Surrogate-model predictions for materials that may not exist

Crystal & Theory & Unrelaxed W$_{sep}$ [J/m^2] \\
\hline
monolayer h-BN on HfTe2 & ML-r2SCAN+rVV10 & 0.25 \\
Cd(10$\bar{1}$0)–ML BiOI interface & ML-r2SCAN+rVV10 & 0.30 \\